Compound, Symmetry, Functional, Widest phonon gap [cm-1]
SrAg2SiSe3Te, "P1, No. 1", ML-r²SCAN+rVV10, 128